Q: What does ML-r2SCAN give for Y2Mg12Sn4AsAu3 [P-3m1, no. 164]?
A: The G is 34 GPa.

Task: estimate the ML-r2SCAN+U result for SiNi2O4 [I41/amd, no. 141].
Answer: G 102 GPa

Q: What does ML-r2SCAN+rVV10 give for Fr2SiH6 [Cmm2, no. 35]?
A: The G is 8 GPa.

Task: estimate the ML-r2SCAN+rVV10 result for C12H18MoS6 [P-1, no. 2].
Answer: G 6 GPa

Task: estimate the ML-r2SCAN result for Mg2Cr3N5 [P63/mmc, no. 194].
Answer: G 178 GPa

Q: What does ML-r2SCAN give for Ba3InNb2O9 [P-1]?
A: The G is 74 GPa.

Q: What does ML-PBEsol give for TaNb6VTcW7 [P2/m]?
A: The G is 92 GPa.

Q: What does ML-r2SCAN+rVV10 give for MnPd6Bi [P4/mmm, no. 123]?
A: The G is 50 GPa.

Q: What does ML-r2SCAN give for Ag3As2O6 [P63/mcm, no. 193]?
A: The G is 25 GPa.

Task: estimate the ML-r2SCAN result for Hf2Ta2Mo3PtC2N4 [P-6m2, no. 187].
Answer: G 177 GPa

Q: What does ML-r2SCAN+rVV10 give for Y6In2N [Fm-3m, no. 225]?
A: The G is 42 GPa.

Q: What does ML-r2SCAN give for W3Ge7 [Im-3m, no. 229]?
A: The G is 82 GPa.